Estimates, from a fitted model

For each compound: ML-estimated volume per atom [Å^3]; ML-estimated melting point [kelvin]
CrH5C5N4Cl3 | 14.22, 530
O13Se5Yb2 | 15.02, 960
Ag5GdI2O2 | 20.9, 1200
AuAsMo8Cl9 | 21.7, 910
AsBiS4Sn | 23.9, 900
Zn2Gd2BBrN4 | 15.43, 1700
Tm0.03As1.97S3 | 23.9, 610
GeW5C2 | 12.74, 2400
Mn2VZr | 14.92, 1600
Be2Ce2GeO7 | 12.00, 2000
Cu2.925Ca0.081Mg0.069Al1.9Ti0.08Si2.92O12 | 9.68, 1700
Nd2BaMoO6 | 14.65, 2200
N3As11 | 20.2, 770
ZnK2H4Se2O10 | 12.49, 720
MgGd2Ag2Si4O12F2 | 12.86, 1500
LuSbGe | 22.9, 1500